# Machine-learning estimates for real and hypothetical materials (not first-principles results)

Ba5Ca6 (space group No. 71) by ML-r2SCAN → plasma frequency 1.29 eV
CdSe0.6875S0.3125/Mg0.875Cd0.125Se, pseudomorphic on InP(001) by ML-HSE06 with spin–orbit coupling (remark: this method failed a lab check) → ΔEv (CdS0.3125Se0.6875 relative to Cd0.125Mg0.875Se) 0.60 eV
Li2AlSi3O8(OH) (space group P-1) by ML-HSE06 → estimated band-gap energy 6.99 eV
Ac4Nd4Zn2AgHg3 (space group P4/mmm) by ML-r2SCAN → plasma frequency 2.93 eV
Fe5Ag7 (space group C2/m), (20-1) surface by ML-r2SCAN → vacuum work function 4.28 eV
Ge3Pd4In (space group No. 123) by ML-r2SCAN → enthalpy of formation -0.33 eV atom⁻¹
B2Ga4O9 (space group Pbam) by ML-r2SCAN+U and PBEsol+U → high-frequency dielectric constant 3.56
crystalline NbTiN2/amorphous ZrO2, interfacial oxygen 2 nm⁻² by ML-r2SCAN (remark: a learned potential made the glass; this method failed a lab check) → gate electrode EWF 4.19 eV
AgCuVO4 (space group P2) by ML-r2SCAN and HSE06 → high-frequency dielectric constant 4.85
Fm-3m ThO2(110) on F-43m InP(110) by ML-r2SCAN+rVV10 with HSE06 band edges → ΔEv (ThO2 relative to InP) -2.70 eV
amorphous Al0.9Sc0.1O1.5 on monolayer MoSe2 by ML-r2SCAN with hybrid band edges (remark: a learned potential made the glass; this method failed a lab check) → conduction band offset (CBO, Al0.9Sc0.1O1.5 relative to MoSe2) 1.86 eV
amorphous Al61Bi22Y17 oxide by ML-r2SCAN with HSE06's shift (remark: a learned potential made the glass; this method failed a lab check) → estimated Tauc gap 4.14 eV